fwiw the ML-estimated atomic volume of NaKGe4S9 [Pca21] is 24.3 Å³
The ML-estimated melting temperature T_m shown by Rb7Pd3I19 is 598 kelvin.